Approximate values from a learned model for materials that may not exist (not simulated directly)

Pb(111)–arsenene monolayer interface
functional: ML-r²SCAN+rVV10 with HSE06 band edges
remark: this method failed a lab check
n-type barrier height: 0.59 eV

NbC(100)–ZrS3 monolayer interface
functional: ML-r²SCAN+rVV10 with HSE06 band edges
remark: this method failed a lab check
n-type barrier height: 0.01 eV

RuO2(110)–GaTe monolayer interface
functional: ML-r²SCAN+rVV10 with HSE06 band edges
remark: this method failed a lab check
n-type barrier height: 1.40 eV

TiTe2–WSi2N4 monolayer interface
functional: ML-r²SCAN+rVV10 with HSE06 band edges
remark: this method failed a lab check
n-type barrier height: 2.00 eV

IrO2(110)–BiOCl monolayer interface
functional: ML-r²SCAN+rVV10 with HSE06 band edges
remark: this method failed a lab check
n-type barrier height: 0.33 eV

PdBi2–InSe monolayer interface
functional: ML-r²SCAN+rVV10 with HSE06 band edges
remark: this method failed a lab check
n-type barrier height: 0.08 eV

TiN(110)–α-In2Se3 monolayer (tetrahedral In down) interface
functional: ML-r²SCAN+rVV10 with HSE06 band edges
remark: this method failed a lab check
n-type barrier height: 0.26 eV

In(101)–MoSe2 monolayer interface
functional: ML-r²SCAN+rVV10 with HSE06 band edges
remark: this method failed a lab check
n-type barrier height: 0.41 eV

Cu(111)–ZrSe2 monolayer interface
functional: ML-r²SCAN+rVV10 with HSE06 band edges
remark: this method failed a lab check
n-type barrier height: 0.22 eV

ZrN(100)–arsenene monolayer interface
functional: ML-r²SCAN+rVV10 with HSE06 band edges
remark: this method failed a lab check
n-type barrier height: 0.31 eV

TaSe2–Bi2Te3 monolayer interface
functional: ML-r²SCAN+rVV10 with HSE06 band edges
remark: this method failed a lab check
n-type barrier height: 0.32 eV

NiAl(110)–ZrS2 monolayer interface
functional: ML-r²SCAN+rVV10 with HSE06 band edges
remark: this method failed a lab check
n-type barrier height: 0.39 eV

Sb(0001)–BiOCl monolayer interface
functional: ML-r²SCAN+rVV10 with HSE06 band edges
remark: this method failed a lab check
n-type barrier height: -0.04 eV

TiC(100)–PtS2 monolayer interface
functional: ML-r²SCAN+rVV10 with HSE06 band edges
remark: this method failed a lab check
n-type barrier height: 0.72 eV

Au(100)–MoSSe monolayer (Se side down) interface
functional: ML-r²SCAN+rVV10 with HSE06 band edges
remark: this method failed a lab check
n-type barrier height: 0.94 eV

HfN(100)–GeSe monolayer interface
functional: ML-r²SCAN+rVV10 with HSE06 band edges
remark: this method failed a lab check
n-type barrier height: 0.42 eV

monolayer SnO on CoSi2(111)
functional: ML-r²SCAN+rVV10 with HSE06 band edges
remark: this method failed a lab check
n-type barrier height: 1.58 eV

TiTe2–h-BN monolayer interface
functional: ML-r²SCAN+rVV10 with HSE06 band edges
remark: this method failed a lab check
n-type barrier height: 3.83 eV

Sb(01-12)–Bi2Se3 monolayer interface
functional: ML-r²SCAN+rVV10 with HSE06 band edges
remark: this method failed a lab check
n-type barrier height: -0.73 eV

Cd(10-10)–α-In2Se3 monolayer (tetrahedral In down) interface
functional: ML-r²SCAN+rVV10 with HSE06 band edges
remark: this method failed a lab check
n-type barrier height: 0.15 eV

Sn(100)–h-BN monolayer interface
functional: ML-r²SCAN+rVV10 with HSE06 band edges
remark: this method failed a lab check
n-type barrier height: 2.83 eV

Pd(100)–Bi2Te3 monolayer interface
functional: ML-r²SCAN+rVV10 with HSE06 band edges
remark: this method failed a lab check
n-type barrier height: -0.38 eV

CoSi2(111)–antimonene monolayer interface
functional: ML-r²SCAN+rVV10 with HSE06 band edges
remark: this method failed a lab check
n-type barrier height: 1.02 eV

VN(100)–PtSe2 monolayer interface
functional: ML-r²SCAN+rVV10 with HSE06 band edges
remark: this method failed a lab check
n-type barrier height: 0.52 eV

graphite–TiS3 monolayer interface
functional: ML-r²SCAN+rVV10 with HSE06 band edges
remark: this method failed a lab check
n-type barrier height: 0.30 eV

PdBi2–BiOBr monolayer interface
functional: ML-r²SCAN+rVV10 with HSE06 band edges
remark: this method failed a lab check
n-type barrier height: -0.44 eV

PdTe2–Bi2Te3 monolayer interface
functional: ML-r²SCAN+rVV10 with HSE06 band edges
remark: this method failed a lab check
n-type barrier height: -0.37 eV

monolayer GeS on Pd(110)
functional: ML-r²SCAN+rVV10 with HSE06 band edges
remark: this method failed a lab check
n-type barrier height: 1.14 eV

Tl(10-10)–arsenene monolayer interface
functional: ML-r²SCAN+rVV10 with HSE06 band edges
remark: this method failed a lab check
n-type barrier height: 0.52 eV

Bi(0001)–GeSe monolayer interface
functional: ML-r²SCAN+rVV10 with HSE06 band edges
remark: this method failed a lab check
n-type barrier height: 0.96 eV

monolayer SnS2 on Au(100)
functional: ML-r²SCAN+rVV10 with HSE06 band edges
remark: this method failed a lab check
n-type barrier height: 0.18 eV